Estimates, from a fitted model

Columns: ML-estimated band gap [eV]; ML-estimated volume per atom [Å³]
GaP0.09Sb0.91: 0.74 27.6
GaAs0.64P0.36: 1.86 21.8
bismuth stannate: 2.85 13.36
Cr(AsS2)2: 1.32 21.6
Ca3In2As4: 0.94 25.7
La0.95Ce0.05H2.9: 1.75 11.40
Zn0.9Hg0.1CN2: 3.72 13.55
Sr7Mo4O19: 3.70 14.74
LiAl0.8O0.2B14: 1.86 7.74
Sn0.26Ca0.74Se: 1.80 26.6
Sm2Mn0.96Zn0.04NiO6: 1.61 11.19
Si0.0912Sn0.022Ge0.882Pd0.0048: 0.68 22.6
SrDy2La2O7: 5.21 15.53
In0.2Ag3As0.8Se3: 1.67 23.2
Eu2B9Br3O23: 3.10 13.63
Ba9Ag6SnGe6Se25: 1.85 28.0
GeSe1.96Te0.04: 2.16 27.9
TiTlCr4AsS10: 0.68 19.20
Ca0.8Ba1.2Si: 0.93 33.8
Ca4NbSnO8: 4.05 13.00
Zn0.03Cd0.97S: 2.45 24.9
Pb2.05Sn0.95O4: 2.61 16.51
ZnSc2S3.47Se0.53: 1.94 20.9
TlGa0.9In0.1S2: 2.68 24.5
Cs0.6Na1.4HgSi2S6: 2.96 24.7
ordered LiIn0.5Al0.5Se2: 3.13 24.3
LiYSe2: 2.86 23.3
Bi2OSe2: 0.64 23.9
Te0.06PbSe0.94: 0.19 29.0
Ba2ScCdAsS7: 2.27 25.2
Ba2BInSe5: 2.31 28.8
Tb0.9Nd0.1SI: 2.98 32.6